Surrogate-model predictions

{"compound": "cubic KF(100) covered by orthorhombic HfSi(110)", "method": "surrogate r2SCAN+rVV10", "remark": "this method failed a lab check: work of separation", "work of separation per unit area [J/m^2]": 0.66}
{"compound": "Ni(111) on rock salt-type TaC(110)", "method": "surrogate r2SCAN+rVV10", "remark": "this method has passed no lab check, and failed one on pairs that react", "interface separation energy [J/m^2]": 4.65}
{"compound": "I4/m Nb5Te4(110) on Fm-3m MgO(100)", "method": "surrogate r2SCAN+rVV10", "remark": "this method failed a lab check: work of separation", "work of separation per unit area [J/m^2]": 0.31}
{"compound": "orthorhombic Bi2TeO5(100) covered by tetragonal PrSF(001)", "method": "surrogate r2SCAN+rVV10", "work of separation per unit area [J/m^2]": 0.57}